# Machine-learning estimates (not first-principles results)

[ML-r²SCAN+rVV10] Fm-3m BaTe(100)/Pm-3m RuAl(100) (remark: this method failed a lab check): work of separation W_sep = 2.1 J/m2
[ML-r²SCAN+rVV10 with HSE06 band edges] Ir(111) on top of M′-fergusonite-type YTaO4(−111): n-type SBH = 2.4 eV
[ML-r²SCAN+rVV10] KInCdTe3 in Cmcm, at 300 K: k_L (no isotope scattering) = 0.6 W/m·K
[ML-r²SCAN with HSE06's shift] a-SiO2-HfO2-Ta2O5-B2O3 (19.7 mol% HfO2, 6 mol% Ta2O5 and 3.3 mol% B2O3, balance SiO2) (remark: a learned potential made the glass; this method failed a lab check): estimated optical band gap (Tauc) = 5.6 eV
[ML-r²SCAN with HSE06 band edges] SrBiMgTaO6 in Pc, O vacancy, in the growth that favours it most (remark: further charges may be stable): midgap formation energy = 1.9 eV
[ML-HSE06 + SOC] In0.375Ga0.625As/AlAs0.3125P0.6875 on In0.375Ga0.625As(001) (remark: this method failed a lab check): conduction band offset ΔE_c (positive if lower in In0.375Ga0.625As) = 0.3 eV
[ML-r²SCAN with HSE06 band edges] YPt3 on ZnS(110) (remark: this method failed a lab check): n-type SBH = 1.4 eV
[ML-r2SCAN] Rb4Ni4P9N3O24 in R3: static k value = 6.2
[ML-r2SCAN] W in Im-3m, isolated Bi solute atom: heat of solution ΔH_sol from the pure element = 4.0 eV
[ML-r2SCAN] Y6Zn3In3Cu7Ag2 in P2/m: rigidity modulus = 37 GPa
[ML-r²SCAN+rVV10 with HSE06 band edges] R-3c Ga2O3(0001)/P-3m1 SrMg2As2(10-11) heterointerface: valence band offset ΔE_v (positive if lower in SrMg2As2) = -3.5 eV
[ML-r2SCAN] BaTi2Be2Ag4PtSe11 in P-1: static k value = 17
[ML-r2SCAN] W74Cu17Ni9 amorphous alloy (remark: a learned potential made the glass): mass density = 16.6 g/cm3
[ML-r²SCAN+rVV10] I4/mmm TiAl3(001)/Cm AlGa3N4(010) [wurtzite (11-20)] (remark: this method failed a lab check): work of separation W_sep = 2.8 J/m2
[ML-r²SCAN with hybrid band edges] ThO2–WS2 monolayer interface (remark: a learned potential made the glass; this method failed a lab check): conduction-edge offset (ThO2 relative to WS2) = 2.5 eV
[ML-r²SCAN+rVV10] BaAl4SiTeS8 in P4mm: estimated electronic band gap = 3.0 eV